hafnium-nitrogen glass (60 at.% Hf and 40 at.% N, density 2.450 g/cm³); ML-DFT-r2SCAN (remark: a learned potential made the glass); DC dielectric constant 17
Ca0.42Si0.33B0.15Y0.1Ox glass; ML-DFT-r2SCAN (remark: a learned potential made the glass); DC dielectric constant 9
amorphous Zn50Al50 oxide; ML-DFT-r2SCAN (remark: a learned potential made the glass); DC dielectric constant 10
B0.65Ba0.35Ox glass; ML-DFT-r2SCAN (remark: a learned potential made the glass); DC dielectric constant 9